According to ML-r2SCAN meta-GGA, Bi3InO6 (space group R-3) has a predicted band gap volume deformation potential of 1.8 eV.